{"formula": "amorphous Hf62Te30La8 oxide", "xc": "ML-r2SCAN+rVV10", "remark": "a learned potential made the glass", "Young's modulus [GPa]": 93}
{"formula": "SrCaVN₃", "sg": "P1̄, No. 2", "xc": "ML-hybrid DFT (HSE06)", "static dielectric constant": 16.8}
{"formula": "Mn₂Ge₆Pt₁₃", "sg": "P3̄m1, No. 164", "xc": "ML-r2SCAN+rVV10", "mean linear thermal expansion at 300 K [ppm/K]": 10.3}
{"formula": "Sc₃V₃Zn₆WO₂₁", "sg": "P1̄, No. 2", "xc": "ML-r2SCAN+U and HSE06", "static dielectric constant": 15.0}